Machine-learning estimates, not calculations

tetragonal TiAl(001)/hexagonal TaSi$_2$(0001); estimated r²SCAN+rVV10; work of separation 4.89 J/m²
Fm-3m TaN(100) on Cmcm CaSO4(010); estimated r²SCAN+rVV10 (remark: this method failed a lab check: work of separation); work of separation 0.95 J/m²
C2/m CoGe(110) on I4/mcm W2B(001); estimated r²SCAN+rVV10; work of separation 5.11 J/m²
palmierite-type Ba$_3$V$_2$O$_8$(0001)/cubic CoCr$_2$O$_4$(111); estimated r²SCAN+rVV10; work of separation 1.1 J/m²
cubic PtP$_2$(100)/cubic SiGe(110); estimated r²SCAN+rVV10; work of separation 2.41 J/m²
orthorhombic W$_2$C(111)/tetragonal NbAs(101); estimated r²SCAN+rVV10; work of separation 3.63 J/m²
Rh(111) on Ti-ended Ti2SC(0001) (211 MAX structure); estimated r²SCAN+rVV10 (remark: this method has passed no lab check, and failed one on pairs that react); work of separation 5.84 J/m²
rhombohedral LaAlO$_3$(10$\bar{1}$4)/cubic Dy$_2$O$_3$(110); estimated r²SCAN+rVV10; work of separation 2.07 J/m²
cubic ScPd$_3$(110)/tetragonal InGaSb$_2$(100) [zincblende (110)]; estimated r²SCAN+rVV10 (remark: this method failed a lab check: work of separation); work of separation 2.3 J/m²
C2/m CoGe(110) on I-42d AgAlSe2(101); estimated r²SCAN+rVV10 (remark: this method failed a lab check: work of separation); work of separation 1.24 J/m²
hexagonal Ti(10$\bar{1}$0)/hexagonal Ta$_4$AlC$_3$(0001); estimated r²SCAN+rVV10; work of separation 4.55 J/m²
cubic RuAl(100)/C15 ScNi$_2$(100); estimated r²SCAN+rVV10; work of separation 4.88 J/m²
bcc Cr(100)/hexagonal NbB$_2$(10$\bar{1}$1); estimated r²SCAN+rVV10; work of separation 3.55 J/m²
orthorhombic TiSi(210)/scheelite-type HfGeO$_4$(001); estimated r²SCAN+rVV10 (remark: this method failed a lab check: work of separation); work of separation 1.41 J/m²
413 MAX phase AlTi$_4$N$_3$(0001)/orthorhombic Ru$_5$Si$_3$(100); estimated r²SCAN+rVV10; work of separation 5.37 J/m²
cubic FeRh(110)/monoclinic BiSe$_2$(100); estimated r²SCAN+rVV10 (remark: this method failed a lab check: work of separation); work of separation 2.28 J/m²
R-3m Ti8C5(01-12) on Fm-3m SnF3(100); estimated r²SCAN+rVV10 (remark: this method failed a lab check: work of separation); work of separation 3.12 J/m²
HfB₁₂ (100)/Ag₂BaSnSe₄ (001); estimated r²SCAN+rVV10 (remark: this method failed a lab check: work of separation); work of separation 1.59 J/m²
Mo$_2$N(100) covered by TiN(001); estimated r²SCAN+rVV10 (remark: this method has passed no lab check, and failed one on pairs that react); work of separation 3.54 J/m²
α-Pt$_2$Si(101)/tetragonal AgAlSe$_2$(101); estimated r²SCAN+rVV10 (remark: this method failed a lab check: work of separation); work of separation 1.24 J/m²
BAs (111)A/K₂PtCl₆ (111); estimated r²SCAN+rVV10; work of separation 1.14 J/m²
P6/mmm ThNi2(0001) on Pm-3m VIr3(111); estimated r²SCAN+rVV10; work of separation 4.59 J/m²
fcc Pt(100)/fcc Rh(110); estimated r²SCAN+rVV10; work of separation 4.34 J/m²
hexagonal TaB$_2$(10$\bar{1}$1)/tetragonal ZnF$_2$(101); estimated r²SCAN+rVV10 (remark: this method failed a lab check: work of separation); work of separation 1.24 J/m²
Sn(100) on NiSi2(110) (fluorite structure); estimated r²SCAN+rVV10 (remark: this method has passed no lab check, and failed one on pairs that react); work of separation 1.29 J/m²
P-6m2 MoP(10-10) on R-3m Y2C(10-14); estimated r²SCAN+rVV10; work of separation 3.1 J/m²
KMgF$_3$(110) covered by Ba(110); estimated r²SCAN+rVV10 (remark: this method failed a lab check: a work of adhesion's change between two substrates); work of separation 0.51 J/m²
cubic ScPd$_3$(110)/anti-ThCr2Si2-type Gd$_2$BiO$_2$(001); estimated r²SCAN+rVV10; work of separation 3.18 J/m²
orthorhombic GeS(100)/cubic CuI(100); estimated r²SCAN+rVV10; work of separation 0.38 J/m²
diamond-type C(110) covered by Mo(110); estimated r²SCAN+rVV10 (remark: this method failed its lab check); work of separation 5.64 J/m²
Td-WTe$_2$(001)/hexagonal NbAu$_2$(10$\bar{1}$0); estimated r²SCAN+rVV10; work of separation 1.65 J/m²
cubic Ir(100)/hexagonal Sc$_5$Si$_3$(10$\bar{1}$0); estimated r²SCAN+rVV10; work of separation 5.57 J/m²